Surrogate-model predictions

According to estimated HSE06, Sc occupying one Ga site adjacent to the F-on-Sb substitution in zinc-blende GaSb (space group F-43m) has an energy gain upon F_Sb(-2) + Sc_Ga(0) → F_Sb–Sc_Ga(-2) of 0.91 eV.

At the ML-predicted HSE06 level, a complex of oxygen replacing an arsenic atom and interstitial copper in zinc-blende BAs (remark: shallow levels aren't counted) shows a +1/0 level relative to the VBM of 0.43 eV.

At the ML-r2SCAN level, Sr migration by the vacancy mechanism in CaF2 (space group Fm-3m) (fluorite-type, on Ca's site, paired with a vacancy of Ca, charge -2) shows a diffusion barrier of 2.14 eV.

At the ML-HSE06 level, a vacancy left by a missing Zr atom as a nearest neighbour of one O atom in an interstitial position in HfZrO4 (space group Pc) (an ordered alloy) shows a binding energy for v_Zr(0) + O_i(+2) → v_Zr–O_i(+2) of 2.4 eV.

At the ML-predicted HSE06 level, N at a site normally held by Si paired with the Si vacancy at nearest-neighbour distance in SiGe, ordered as zinc blende (the real alloy is random) shows a binding energy evaluated at the valence band's top of 0.35 eV.

At the surrogate HSE06 level, interstitial Ga with charge -1 in ZnSe (space group F-43m) (zinc-blende) shows a migration enthalpy of 0.92 eV.

At the ML-HSE06 level, Ca at a B site next to an O_i interstitial in bulk hexagonal BN shows a fixed-charge binding energy (q = +1) of 2.24 eV.

According to ML-predicted HSE06, a complex of an Al_W substitution and interstitial chromium in 2H-WSe2 (space group P63/mmc) has an energy released by the reaction Al_W(-2) + Cr_i(+2) → Al_W–Cr_i(0) of 2.12 eV.

According to ML-estimated HSE06, S on O's site next to Zn on Si's site in α-quartz SiO2 (space group P3221) has a fixed-charge binding energy (q = -2) of 0.81 eV.

According to ML-predicted HSE06, Ag on Y's site next to interstitial C in cubic Y2O3 has a neutral-state association energy of 5.01 eV.

At the ML-estimated HSE06 level, C substituting for N next to one Li atom in an interstitial position in wurtzite AlN shows a binding energy with the Fermi level at mid-gap of 0.98 eV.

At the surrogate HSE06 level, Sb on Zn's site next to a vacancy of Ga in InGaZnO4 (space group P2/m) (an ordered alloy) shows a complex binding energy for total charge +2 of 1.88 eV.

According to estimated HSE06, Sc substituting for Si beside substitutional Cl on the C sublattice in 4H-SiC (remark: shallow levels aren't counted) has a ε(0/-1) referenced to the valence band edge of 2.84 eV.

At the surrogate HSE06 level, a complex of Au on the C site and Mg in place of one C atom in diamond (remark: shallow levels aren't counted) shows an energy of the -1/-2 transition above the valence band top of 3.77 eV.

At the surrogate HSE06 level, a single Na interstitial as a nearest neighbour of Li on the Hf sublattice in polar orthorhombic HfO2 (space group Pca21) (remark: shallow levels aren't counted) shows a transition level above valence band (+1/0) of 0.9 eV.

At the ML-HSE06 level, gallium replacing an oxygen atom next to indium substituting for zirconium in m-ZrO2 (remark: shallow levels aren't counted) shows a -2/-3 level below the conduction band minimum of 0.93 eV.

At the ML-predicted HSE06 level, Cl_N + V_N complex [+3] in GaN (wurtzite) shows a migration barrier of 3.97 eV.

At the ML-r2SCAN level, diffusing Al interstitials, q = +3 in ZnTe (zinc-blende) shows a rate-limiting migration barrier of 1.11 eV.

At the ML-HSE06 level, a complex of F replacing a P atom and Ti at an In site in zinc-blende InP (remark: shallow levels aren't counted) shows a location of ε(+1/0) above the valence band edge of 1.14 eV.

At the ML-estimated HSE06 level, Te on As's site next to interstitial Fe in zinc-blende GaAs (space group F-43m) shows a neutral complex dissociation energy of 0.05 eV.

According to ML-estimated HSE06, the nearest-neighbour pair of a single Fe atom replacing Sn and interstitial N in rutile SnO2 has a neutral binding energy of 0.61 eV.

At the estimated HSE06 level, the Lu_Ga-V_O pair in β-Ga2O3 (space group C2/m) shows a pair binding energy at total charge 0 of -0.11 eV.

According to ML-predicted r2SCAN, Cr migration by the interstitial mechanism in Si (space group Fd-3m) (diamond-cubic, charge +3) has an energy barrier for diffusion (excluding formation) of 1.26 eV.

At the ML-r2SCAN level, Ni_La bound to a nearest-neighbour La vacancy carrying total charge -2 in La2O3 (hexagonal) shows a migration barrier of 1.96 eV.

At the ML-estimated HSE06 level, Zn at a site normally held by Sr directly beside substitutional C on the O site in tetragonal SrTiO3 (space group I4/mcm) shows an energy released by the reaction C_O(+2) + Zn_Sr(0) → C_O–Zn_Sr(+2) of 1.43 eV.

According to estimated HSE06, La occupying one Si site directly beside a single Ga atom replacing Si in β-Si3N4 (remark: shallow levels aren't counted) has a 0/-1 charge-state transition energy above the VBM of 1.09 eV.

According to estimated HSE06, the first-neighbour pair formed by Be substituting for Si and the Ga-on-Si substitution in orthorhombic Si2N2O (remark: shallow levels aren't counted) has a location of ε(-2/-3) above the valence band edge of 3 eV.

According to ML-predicted HSE06, the N_O-Sb_Al complex in theta-Al2O3 (space group C2/m) (remark: shallow levels aren't counted) has a +2/+1 charge-state transition energy above the VBM of 0.56 eV.

According to estimated HSE06, a Mo atom occupying an In site paired with Te replacing an As atom in In0.5Ga0.5As, with In and Ga in alternate (001) planes (the real alloy is mostly random) has an energy lowering upon pairing, Mo_In(+1) + Te_As(+1) → Mo_In–Te_As(+2) of -0.2 eV.

According to surrogate HSE06, a Si_Ti substitution paired with Zn on the Ti site in rutile TiO2 has a fixed-charge binding energy (q = 0) of 0.36 eV.

At the ML-predicted HSE06 level, a nearest-neighbor pair of N substituting for O and a Be atom occupying an In site in bixbyite In2O3 shows a binding energy (positive if they attract) (between neutral defects) of 1.45 eV.

According to ML-estimated HSE06, the Y_Ge substitutional defect directly beside Mg on the Ge sublattice in quartz-type GeO2 (remark: shallow levels aren't counted) has a transition level above valence band (+1/0) of 1.57 eV.